These notes report only estimates from a machine-learned model of what the named methods would give, not calculations or measurements. Some random noise has been added.

Modelling C occupying one Si site at the boundary between Si(001) and a film of AuCu3 (remark: an idealized interface) with estimated r2SCAN, one finds that the dopant segregation energy is -0.1 eV.
The estimated r2SCAN functional places the segregation energy per dopant atom for Se occupying one Si site at the interface that Si(001) forms with amorphous ScTaO4 (remark: an idealized interface; a learned potential made the glass) at -3.0 eV.
The work of separation (relaxed, with the impurity staying on whichever surface gives the lower energy) for W(110) in contact with Si-ended 312 MAX-type Ti3SiC2(0001) across an interface containing 8.6 atoms of Cl per square nanometre (remark: this method has passed no lab check, and failed one on pairs that react), according to estimated r2SCAN+rVV10, is 0.50 J/m2.
Property: interface segregation energy (referenced to the dopant inside the semiconductor, negative if the best interface site attracts it); system: one Sn atom in place of a host Si atom placed at the amorphous HfO2-on-Si(001) interface (remark: an idealized interface; a learned potential made the glass); estimated r2SCAN value: -0.1 eV.
If estimated HSE06 is used for a defect pair in Al2O3 (R-3c) with substitutional Ni on the Al site next to substitutional Cd on the Al site, the resulting pair dissociation energy (energy needed to split the neutral pair into isolated neutral defects) is about 1.24 eV.
Estimated r2SCAN puts the interfacial work of separation for W2B(101) (CuAl2 structure) coated with Sr(111), with a sheet density of 4.1e14 H atoms per cm² at the boundary (remark: not checked against measurements) at 1.9 J/m2.
For an interstitial Ru atom at the interface of Si(110) with an overlayer of VN (rock salt) (remark: an idealized interface), the estimated r2SCAN solute segregation energy (energy with the dopant at its preferred interface site less that with it in the semiconductor) is -0.57 eV.
Note on one Co atom in an interstitial position sitting between the ZrGe2 (C49) film and the Si(001) surface (remark: an idealized interface): bulk-to-interface transfer energy (dopant energy at the best interface site minus that in the semiconductor) with estimated r2SCAN is -2.2 eV.
As for Sb occupying one Si site at the boundary between Si(111) and a film of TiPt3 (remark: an idealized interface), the best-site segregation energy with estimated r2SCAN comes out at -1.2 eV.
With estimated r2SCAN, the segregation energy (energy change on moving the dopant from inside the semiconductor to its most stable interface site) for interstitial Pt at the interface of Ni3Sn4 (relaxed from COD 2106093) on Ge(110) (remark: an idealized interface) is about -2.4 eV.
Estimated HSE06 puts the total binding energy (energy released on assembling the neutral cluster from isolated neutral defects) for the vacancy-dopant cluster SiInV in germanium at 1.4 eV.
The short answer is that the estimated HSE06 binding energy for a defect pair in CdTe (F-43m) with the Li interstitial next to a single Si atom replacing Te (remark: all defects neutral) is 1.3 eV.
Going by estimated r2SCAN, the work of adhesion (energy per area to part the interface into relaxed surfaces, leaving the impurity where the energy is lower) for TiN(001) bonded to OsO2(110) (rutile structure) with Cl impurities at 5.0e14 cm⁻² in between (remark: not checked against measurements) should be 0.76 J/m².
Result for SiGe (F-43m) containing Ni substituting for Si and Ag on the Ge sublattice as nearest neighbours, estimated HSE06 level, binding energy (separated minus paired, all defects neutral): about 0.81 eV.
